Ge2BiCoO6 (space group I4/mmm) was studied in ML-r2SCAN+U, where its average acoustic velocity equals 2.88 km/s.

Te(HCO2)3 (space group R-3c) was studied in ML-r2SCAN+rVV10, where its T_D equals 260 K.

ZrCr2 on Si(111), with segregated Zn was studied in ML-r2SCAN with HSE06 band edges (remark: this method failed a lab check), where its p-SBH equals 0.72 eV.

Within ML-DFT-r2SCAN, Sn9Fe8GaZr24 (space group P4/m) is found to have a volume per atom of 20.4 A^3/atom.

Within ML-DFT-r2SCAN, WPtRuO5 (space group I41md) is found to have a DOS at E_F of 0.225 per eV per atom.

Within ML-DFT-r2SCAN, K2CdP4O12 (space group P-1) is found to have a Young's modulus (Y) of 47.2 GPa.

Rh2Hf4Ba5Se13S3 (space group Fmm2) was studied in ML-r2SCAN+rVV10, where its slope of E_g versus pressure equals -26 meV/GPa.

Within ML-DFT-r2SCAN, Li2ZnGeO4 (lithium zinc orthogermanate) (space group Pmn21) is found to have an effective g_33 along the optimum direction of 114 mV m/N.

Within ML-DFT-r2SCAN, AlLa4Se3 (space group Cmmm) is found to have a bulk modulus under hydrostatic loading of 63 GPa.

BaCo(SeS3)2 (space group Pnma) (at 300 K) was studied in ML-r2SCAN+U, where its phononic part of the thermal conductivity equals 1.14 W/(m K).

Zn6Sc2La (space group P6/mmm) was studied in ML-DFT-r2SCAN, where its 12 component of the elastic stiffness tensor in Voigt notation equals 44 GPa.

Within ML-r2SCAN+rVV10 shifted to the HSE06 gap, As40H30I5Br2Cl3 (space group P21) is found to have a static refractive index n(0) of 2.53.

the Ag(111)/spinel-structured MgGa2O4(001) interface was studied in ML-r2SCAN+rVV10 (remark: this method failed a lab check), where its effective work of adhesion min(W_sep, 2γ_metal) equals 0.70 J/m2.

Mo2CrRbO8 (space group P-3m1) was studied in ML-r2SCAN+U shifted to the HSE06 gap, where its direct optical absorption onset E_onset at 10 μm⁻¹ equals 4.73 eV.

In2Zr3S6 (space group R32) was studied in ML-r2SCAN+rVV10, where its transverse sound velocity equals 2.27 km/s.

CoNa2Si5 (space group I-42d) was studied in ML-DFT-r2SCAN, where its Young's modulus (Y) equals 89 GPa.

In13GdTeSe20 (space group P1) was studied in ML-r2SCAN + SOC, where its r2SCAN band gap with spin-orbit coupling equals 1.18 eV.

CuNa2O2 (space group Immm) was studied in ML-r2SCAN+U, where its P-wave velocity V_P equals 5.46 km/s.

NaNi4As12 (space group Im-3) was studied in ML-DFT-r2SCAN, where its atomization energy per atom equals 3.38 eV/atom.

Ga2MnI2Cl6 (space group C2/m) was studied in ML-r2SCAN+U+rVV10, where its volume per atom equals 30.9 A^3/atom.

Ga3Tb2Si4 (space group P21/c) was studied in ML-DFT-r2SCAN, where its average acoustic velocity equals 3.06 km/s.

Within ML-DFT-HSE06, F on O's site in CaCu2O4 (space group I41/a) (remark: further charges may be stable) is found to have a (0/−) thermodynamic transition level below the conduction band edge of 0.31 eV.

Al8Sc2Na6As7P5 (space group P-1) (at a temperature of 300 K) was studied in ML-r2SCAN+rVV10, where its κ_lat (c axis) equals 1.10 W/(m K).

Sn3Mg3Sr2Ba4 (space group P4/mmm) was studied in ML-DFT-r2SCAN, where its ε″(633 nm) equals 17.8.